A fitted model's guesses for known or invented materials (not simulated directly):

| crystal | space group | case | theory | heat of solution from its element [eV] |
|---|---|---|---|---|
| face-centered cubic rhodium metal | - | dilute solid solution of arsenic | ML-r2SCAN | -0.2 |
| α-tantalum | - | dilute solid solution of antimony | ML-r2SCAN | -0.5 |
| Zr (zirconium) | P6₃/mmc, hexagonal | dilute solid solution of gallium | ML-r2SCAN | -0.9 |
| fcc silver | - | dilute solid solution of gallium | ML-r2SCAN | 0.0 |
| face-centered cubic platinum | - | dilute solid solution of vanadium | ML-r2SCAN | -2.6 |
| fcc gold | - | dilute solid solution of scandium | ML-r2SCAN | -2.5 |
| In | I4/mmm | dilute Cr solute | ML-r2SCAN | 0.8 |